Approximate values from a learned model for materials that may not exist (not simulated directly):

Q: What does ML-r2SCAN+rVV10 with HSE06 band edges give for Pm-3m ScRh3(110) on Fm-3m SrF2(111) (remark: this method failed a lab check)?
A: The electron barrier is 2.6 eV.